Neural-network predictions for known or invented materials (not first-principles results).

Ru3Ir/a-HfSiO4 was studied in ML-r²SCAN (remark: a learned potential made the glass; this method failed a lab check), where its EWF equals 4.69 eV.
Within ML-r²SCAN, crystalline Au3VN4/a-ZrO2 (remark: a learned potential made the glass; this method failed a lab check) is found to have an EWF of 4.39 eV.